Approximate values from a learned model for real and hypothetical materials:

Task: estimate the ML-r²SCAN with HSE06 band edges result for the Se_As defect in Ti2RhIrAs2 (Pm) (remark: further charges may be stable).
Answer: transition level above valence band (+1/0) 1.67 eV

Task: estimate the ML-r²SCAN+rVV10 result for CdP12H11Se3Br3 (Pmn2_1).
Answer: hole mass 2.57 m_e